* TiTl2Cl4F2 [C2/m]: ML-r2SCAN+rVV10 hole mass 1.09 m_e
* P2Se2S (100) surface [C2/m], from the bulk band edges: ML-HSE ionization potential 5.41 eV
* Sr5LaAlGa4Ir [P31m]: ML-r²SCAN plasma frequency 2.13 eV
* Sr2TeS [I-42d], (001) surface, from the bulk band edges: ML-HSE ionization potential 5.11 eV
* melt-quenched amorphous CaO/Ta₂O₅-doped SiO₂ (15.1 mol% CaO and 7.5 mol% Ta₂O₅): an ML model of a learned potential density 3.13 g/cm³
* TiN (001)/Sn-terminated CaSnO3 (010) (orthorhombic perovskite structure) stack: ML-r2SCAN+rVV10 (remark: this method failed a lab check) work of separation 2.46 J/m²
* Rb2TeO4 (rubidium tellurate) [P21/c]: ML-r²SCAN mean lattice thermal conductivity with one isotope of each element at 300 K by the Boltzmann equation in r2SCAN 0.64 W/(m K)
* CuAl2Ge2O8 [P-3]: ML-HSE electronic permittivity 2.76